Values estimated by a neural network for real and hypothetical materials.

ML-r²SCAN with HSE06 band edges gives Ag3Sn/GaN(10-10) (remark: this method failed a lab check) an n-SBH of 1.16 eV.

ML-r²SCAN with HSE06 band edges predicts that Yb3Ge5/6H-SiC(0001) (remark: this method failed a lab check) has an n-SBH of 0.97 eV.